Calculated results with some random noise added

| crystal | system | method | remark | +6/+4 thermodynamic level (from VBM) [eV] |
|---|---|---|---|---|
| monoclinic HfO2 | nearest-neighbour configuration of an interstitial N atom and the N interstitial | approximate HSE06 | N_i–N_i(+6) may not be converged | 0.39 |